Estimated by a model fitted to DFT

surrogate r2SCAN gives O_Co bound to a nearest-neighbour Co vacancy in hcp Co a migration barrier of 0.81 eV.
ML-estimated HSE06 gives interstitial Cl carrying total charge -1 in MoS2 (bulk 2H) a rate-limiting migration barrier of 0.96 eV.
ML-r2SCAN gives substitutional Mn on the B sublattice diffusing with a B vacancy, q = +1 in BAs (zinc-blende) a migration barrier of 3.89 eV.
ML-r2SCAN predicts that the +2 state of Ba(i) in SiO2 [P3221] (α-quartz) has a migration barrier of 0.4 eV.
estimated HSE06 predicts that the Pt interstitial in charge state +1 in zinc-blende ZnS has a migration barrier of 0.45 eV.
ML-predicted r2SCAN gives F on interstitial sites in Pt (fcc) a migration barrier of 1 eV.
ML-HSE06 predicts that Ni_int^+1 in α-Al2O3 has a migration barrier of 2.02 eV.
ML-predicted r2SCAN predicts that Te-site As with an adjacent Te vacancy, q = -1 in zinc-blende ZnTe has an energy barrier for diffusion (excluding formation) of 1.96 eV.